Surrogate-model predictions

4H-silicon carbide, Zn–vacancy defect pair (Zn(Si)–V(Si)); ML-estimated DFT-HSE06; complex binding energy (> 0 is attractive) for EF = Ev + Eg/2: -0.24 eV